Estimates, from a fitted model

For each compound: ML-estimated elastic constant C44 [GPa]; ML-estimated volume per atom [Å³]
Cu-Au compound Cu0.99Au0.01, 76 11.82
calcium cadmium tin oxide Ca3CdSn3O10, 70 12.55
Ta5Sn3, 45.6 19.19
Cs-Nb compound Cs12Nb, 1.62 97.7
gadolinium rhenium oxide GdReO4, 69 12.56
Mn-Ga-Cu compound MnGaCu2 (Fm-3m), 88 13.17
strontium holmium oxide Sr3Ho2O6, 53 16.04
hafnium titanium carbide Hf0.4Ti0.6C, 176 11.44
Pt4.7Rh1.3, 93 14.75
Al-Co-Ni-W compound Al0.8Co5.65Ni0.67W0.88, 129 11.50
Al-W compound AlW4 (P4/nmm), 134 15.54
lithium calcium fluoride LiCaF3, 45.2 11.06
gallium silicide GaSi3, 51 18.81
manganese germanide MnGe2, 46.5 15.04
chromium germanide CrGe2, 82 14.39
Mn3Sc2(GeO4)3, 70 11.53
Ag-V compound AgV, 70 15.48
O7Pr2Ti2, 75 12.41
Tl1.4As0.6Au (I4/mcm), 15.3 24.3
Cr-Pd compound Cr0.75Pd0.25, 70 13.00
Hg2Sr3H3F7, 17.8 15.04
V-Nb compound V0.93Nb0.07, 33.1 14.12
Ta0.92Se0.08S0.92, 90 17.06
Eu-Y-Sn compound EuY5Sn, 25.2 31.8